| crystal | theory | density [g/cm³] |
|---|---|---|
| melt-quenched amorphous Sc$_{0.47}$Si$_{0.34}$Al$_{0.1}$La$_{0.09}$O$_{1.67}$ | an ML model of a learned potential | 3.5 |
| amorphous Ge30Ga13As45Te12 | an ML model of a learned potential | 5.0 |
| melt-quenched amorphous Ga$_{0.12}$Ge$_{0.26}$As$_{0.27}$S$_{0.35}$ | an ML model of a learned potential | 4.0 |
| melt-quenched amorphous silicon scandium oxynitride (Sc/(Si+Sc) = 0.2, N/(N+O) = 0.12) | an ML model of a learned potential | 2.6 |
| melt-quenched amorphous silicon lanthanum aluminum oxynitride (La/(Si+La+Al) = 0.35, Al/(Si+La+Al) = 0.21, N/(N+O) = 0.14) | an ML model of a learned potential | 4.2 |
| melt-quenched amorphous Ge$_{0.31}$As$_{0.13}$Te$_{0.47}$Se$_{0.09}$ | an ML model of a learned potential | 5.1 |
| melt-quenched amorphous silicon magnesium oxynitride (Mg/(Si+Mg) = 0.22, N/(N+O) = 0.22) | an ML model of a learned potential | 2.6 |
| melt-quenched amorphous Ge$_{0.32}$Si$_{0.1}$Se$_{0.58}$ | an ML model of a learned potential | 4.2 |
| melt-quenched amorphous Ga$_{0.05}$Ge$_{0.17}$Si$_{0.15}$Se$_{0.36}$S$_{0.27}$ | an ML model of a learned potential | 3.3 |
| melt-quenched amorphous Al$_{0.63}$Mg$_{0.27}$Ti$_{0.1}$O$_{1.415}$ | an ML model of a learned potential | 3.0 |
| melt-quenched amorphous Ga$_{0.17}$As$_{0.35}$Se$_{0.22}$S$_{0.26}$ | an ML model of a learned potential | 4.0 |
| amorphous Al51Te49 oxynitride with 39% N | an ML model of a learned potential | 4.2 |
| melt-quenched amorphous yttrium silicon lanthanum oxynitride (Si/(Y+Si+La) = 0.46, La/(Y+Si+La) = 0.07, N/(N+O) = 0.17) | an ML model of a learned potential | 4.2 |
| melt-quenched amorphous Y$_{0.46}$Si$_{0.33}$Mg$_{0.21}$O$_{1.56}$ | an ML model of a learned potential | 4.0 |
| melt-quenched amorphous Si$_{0.13}$As$_{0.1}$Sb$_{0.33}$Se$_{0.36}$S$_{0.08}$ | an ML model of a learned potential | 4.4 |
| melt-quenched amorphous Al$_{0.68}$Ta$_{0.26}$Ti$_{0.03}$Si$_{0.03}$O$_{1.79}$ | an ML model of a learned potential | 4.5 |
| melt-quenched amorphous Si$_{0.85}$Al$_{0.07}$Ta$_{0.08}$O$_2$ | an ML model of a learned potential | 2.6 |
| melt-quenched amorphous Si$_{0.58}$Y$_{0.42}$O$_{1.79}$ | an ML model of a learned potential | 3.6 |
| amorphous Ge84Y16 oxynitride with 26% N | an ML model of a learned potential | 4.1 |
| melt-quenched amorphous Ge$_{0.04}$Si$_{0.19}$Te$_{0.19}$Se$_{0.58}$ | an ML model of a learned potential | 3.8 |
| melt-quenched amorphous Mg$_{0.54}$Si$_{0.39}$Ti$_{0.07}$O$_{1.46}$ | an ML model of a learned potential | 2.8 |
| amorphous P49Ge17S15Se19 | an ML model of a learned potential | 3.3 |
| melt-quenched amorphous Ge$_{0.05}$Si$_{0.2}$Sb$_{0.16}$Se$_{0.59}$ | an ML model of a learned potential | 3.9 |
| melt-quenched amorphous silicon titanium magnesium oxynitride (Ti/(Si+Ti+Mg) = 0.33, Mg/(Si+Ti+Mg) = 0.15, N/(N+O) = 0.36) | an ML model of a learned potential | 3.2 |